A fitted model's guesses for materials that may not exist.

TlTbSe2 (space group #166) | ML-hybrid DFT (HSE06) (remark: 4f levels left out) | estimated band gap: 1.69 eV
F-43m AlAs(111)A on C2/c SrAl4O7(110), fit 2 | ML-r2SCAN+rVV10 with HSE06 band edges | valence-band offset (AlAs minus SrAl4O7): 3.28 eV
Cu2Ag10P10Pd3Se25 (space group #15) | ML-hybrid DFT (HSE06) | estimated band gap: 1.30 eV
ordered GaAs0.8P0.2 (space group #4), (101) slab, from the bulk band edges | ML-hybrid DFT (HSE06) | VBM depth below vacuum: 5.30 eV
Ti3Cr2B2MoPt2 (space group #38) | ML-DFT (r2SCAN) | plasma frequency: 2.49 eV
HoWO4Br (space group C2/m) | ML-DFT (r2SCAN) | optical dielectric constant: 3.56
Ti4In2C (space group #141) | ML-PBEsol with spin–orbit coupling | electrical resistivity at 300 K: 98 μΩ-cm
HfSiS/1L Bi2Te3 | ML-r2SCAN+rVV10 | unrelaxed W_sep: 0.30 J m-2
C8H24O4P2S (space group #137) | ML-GW (G0W0 from r2SCAN) | estimated band gap: 8.08 eV
CsSbF3 (space group #221) | ML-r2SCAN+rVV10 | shear modulus: 14.6 GPa
Rh5Ir6Cu (space group #71) | ML-DFT (r2SCAN) | K0: 312 GPa
amorphous (TeO2)0.795(Nb2O5)0.205 | ML-r2SCAN+rVV10 (remark: a learned potential made the glass) | ρ: 5.19 g/cm^3
RbCsZnSi (space group #2) | ML-hybrid DFT (HSE06) | estimated band gap: 0.81 eV
P63/mmc Ru(10-10) on P42/mnm ZnSb2O6(100), fit 2 | ML-r2SCAN+rVV10 (remark: this method failed a lab check) | work of interfacial separation: 2.49 J m-2
Sr3Cr2O6 (space group #36), (100) slab | ML-DFT (r2SCAN) | VBM depth below vacuum: 2.53 eV
CaY2F8 (space group #12) | ML-DFT (r2SCAN) | optical dielectric constant: 2.36
ZrAgTe4Au2 (space group #38) | ML-DFT (r2SCAN) | estimated band gap: 0.00 eV
trigonal Sb2Te (0001) deposited on rhombohedral Sb2Te2Se (0001) | ML-r2SCAN+rVV10 with HSE06 band edges (remark: this method failed a lab check) | φBn: -0.21 eV
amorphous W73Sn20Si7 oxide | ML-r2SCAN+rVV10 (remark: a learned potential made the glass) | energy of formation from the elements: -2.18 eV atom⁻¹
Na2Li4Ti3Cd3S12 (space group P31) | ML-DFT (r2SCAN) | conduction-band effective mass: 4.3 m₀
amorphous Ge7Sb23Se70 | ML-r2SCAN+D3 (remark: a learned potential made the glass) | estimated band gap (tail states excluded): 1.26 eV
TiTb4 (space group #115) | ML-DFT (r2SCAN) | E_f: 0.11 eV atom⁻¹
Y2FeN3 (space group #71) | ML-DFT (r2SCAN) | conduction-band effective mass: 0.71 m₀
Na6Hg3F4S12 (space group #12), (001) slab | ML-DFT (r2SCAN) | γ_surf: 0.20 J m-2